# Properties predicted by machine learning

ML-r2SCAN+rVV10 with HSE06 band edges run on P63/mmc Hf(10-11) on Ia-3 Y2O3(110) (remark: this method failed a lab check) finished: Schottky barrier height for electrons = 0.96 eV
ML-r2SCAN+rVV10 run on Te3S3 (space group R3) finished: shear modulus μ = 8.7 GPa
ML-r2SCAN+rVV10 run on amorphous Hf0.53Ti0.32Ta0.15O2.075 (remark: a learned potential made the glass) finished: formation energy E_f = -3.49 eV/atom
ML-DFT-r2SCAN run on PdW on amorphous HfSiO4 with 2 O/nm² between them (remark: a learned potential made the glass; this method failed a lab check) finished: EWF = 4.81 eV
an ML model of a dielectric-dependent hybrid + SOC run on β-(Al0.625Ga0.375)2O3/β-(Al0.75Ga0.25)2O3 interface (substrate: β-AlIn0.25Ga0.75O3(010)) (remark: this method failed a lab check) finished: conduction band offset Ec(β-Al1.5Ga0.5O3) − Ec(β-Al1.25Ga0.75O3) = 0.18 eV
ML-DFT-r2SCAN run on Hf2Cr2C3 (space group C2/m), (100) surface plane finished: γ_surf = 2.76 J/m^2
ML-r2SCAN+rVV10 with HSE06 band edges run on Ca(001)/rock salt-type MgO(110) finished: Schottky barrier height for electrons = 2.05 eV
ML-DFT-r2SCAN run on barium niobium gallium silicate (space group P321) finished: optical dielectric constant = 3.40
ML-r2SCAN+U run on CuAuCrO5 (space group Pnma), neutral O vacancy, O-rich finished: defect formation enthalpy ΔHf = 1.77 eV
ML-DFT-r2SCAN run on amorphous Co81W9Zn10 (remark: a learned potential made the glass) finished: formation energy E_f = 0.17 eV/atom
ML-DFT-r2SCAN run on nickel (space group P42/mnm), (100) surface plane finished: work function Φ = 4.78 eV
ML-DFT-r2SCAN run on La2AlGe (space group Amm2) finished: heat of formation = -0.74 eV/atom